Neural-network predictions (not simulated directly)

formula	space group	system	theory	remark	result
La3NiAu	C2/m, monoclinic	neutral La vacancy, La-rich	ML-DFT (r2SCAN)	-	formation energy 1.69 eV
a-(Sc2O3)0.521(Bi2O3)0.16(TiO2)0.319	-	-	ML-r2SCAN with HSE06's shift	a learned potential made the glass; this method failed a lab check	estimated Tauc gap 3.93 eV